Within ML-DFT-r2SCAN, TiCrIrGa (F-43m) is found to have a Young's modulus of 207 GPa. Within ML-DFT-r2SCAN, Ti3VSiB7 (Cmcm) is found to have a Young's modulus of 522 GPa.